junction between Hg0.5Mg0.5S0.8125Se0.1875 and GaAsSb (Sb fraction 0.5), pseudomorphic on Si(001) by ML-HSE06 + spin-orbit coupling (remark: this method failed a lab check) → E_c(GaAs0.5Sb0.5) - E_c(Hg0.5Mg0.5S0.8125Se0.1875) 0.70 eV
SiAlYOx glass (Si:Al:Y = 44:37:19) by ML-r²SCAN (remark: a learned potential made the glass) → estimated E_g including tail states 4.57 eV
PdFe3N [Cmcm], (100) face by ML-r²SCAN → vacuum work function 4.32 eV
monolayer MoSi2N4 on 1T-TaS2 by ML-r2SCAN+rVV10 → unrelaxed work of separation W_sep 0.31 J/m²
Pb3Au2Sr3 [P-62m] by ML-r²SCAN → modulus of rigidity (G) 18.2 GPa
MoO3 [P21/m], N on O's site by ML-HSE (remark: further charges may be stable) → (+/0) thermodynamic transition level above the valence band edge 1.39 eV
Sr2BeB2S10 [P2/c], (11-1) surface by ML-r²SCAN → IP 5.41 eV
Bi3Sn2Sr5Te6As7 [P1], Sr-on-As antisite defect (SrAs), growth conditions most conducive to defect formation by ML-r2SCAN+rVV10 with HSE06 band edges (remark: further charges may be stable) → defect formation energy E^f for a mid-gap Fermi level 1.85 eV
amorphous Co79Ta21 by ML-r²SCAN (remark: a learned potential made the glass) → density 11.47 g/cm3
Ti4VC5 [I4/m] by ML-r²SCAN → modulus of rigidity (G) 208 GPa
Ga–As–Se–S glass (16 at.% Ga, 15 at.% As, 10 at.% Se and 59 at.% S) by ML-r2SCAN+D3 (remark: a learned potential made the glass) → formation energy -0.26 eV per atom
Rh2SmLi4K8F23 [P-3m1] by ML-r²SCAN → hole effective mass m_p* 21.2 mₑ